Machine-learning estimates for materials that may not exist (not simulated directly)

| Formula | Method | Valence offset (film less substrate) [eV] |
|---|---|---|
| Ag2BaGeS4 (001)/La2O2S (0001) heterojunction | ML-r2SCAN+rVV10 with HSE06 band edges | 0.88 |
| PbSe (100)/SrO2 (001) heterojunction | ML-r2SCAN+rVV10 with HSE06 band edges | 1.83 |
| Sr3SiO5 (101)/AgAlTe2 (101) heterojunction | ML-r2SCAN+rVV10 with HSE06 band edges | -2.00 |
| tetragonal ZrO2 (101)/Te (10-10) heterojunction | ML-r2SCAN+rVV10 with HSE06 band edges | -3.24 |